Estimates, from a fitted model

Columns: ML-estimated lattice constant c [Å]; ML-estimated indentation hardness [GPa]; ML-estimated thermal conductivity [W/(m K)]
ErH3 (space group R-3) | 7.0 7.0 6.6
BaTiN2 (space group P4/nmm) | 7.4 7.5 5.3
AgPrSrH2O2 (space group I4/mmm) | 16.1 4.11 1.44
Ba0.53Sr0.47MoO4 (space group I41/a) | 13.3 3.41 3.03
Tl3SbCl6 (space group P42/m) | 10.5 0.360 0.351
Tl3Sb0.42Au1.58Cl9 (space group P-3m1) | 10.7 0.61 0.429
Hf5In3 (space group P63/mcm) | 5.8 4.11 5.2
ScIn5Co (space group P4/mmm) | 7.3 2.08 47.5
Ca3GaN3 (space group P63/m) | 7.2 6.1 4.30
La0.6Dy0.4 (space group R-3m) | 26.2 0.57 8.9
ScAsPd (space group P-62m) | 3.85 5.0 3.67
SrSn0.42Ti0.58O3 (space group P4mm) | 7.0 9.6 4.47
EuAgSi (space group P63/mmc) | 7.0 3.26 3.92
BaMg2N2 (space group P-3m1) | 6.6 7.4 4.77
Sr2InO3ZnP (space group P4/nmm) | 17.5 5.7 2.39
Ca0.3La0.7Si2Au2 (space group I4/mmm) | 12.0 4.70 24.8
Nd3ScFeSe7 (space group P63) | 6.7 3.06 0.87
AgBi (space group P4/mmm) | 5.8 0.71 22.5
Ba4TaIr3O12 (space group R-3m) | 21.1 8.2 1.63
Gd5Al12Fe4Si6Sn5 (space group P4/mmm) | 10.2 5.2 10.9